Surrogate-model predictions

monoclinic HfO2 [P21/c], Sc on Hf's site next to interstitial Mn by estimated HSE06 (remark: shallow levels aren't counted) => ε(+4/+3) above the valence band maximum 0.94 eV
β-Si3N4, Be_Si-O_N complex by ML-HSE06 (remark: shallow levels aren't counted) => E(-1/-3) − E_VBM 5.64 eV